The ML-estimated volume per atom of Pr2Th6Co4Si7 is of order 21.8 Å³ per atom. Yes — the room-temperature ML-estimated average volume per atom of PuSiO4 is 13.1 Å³.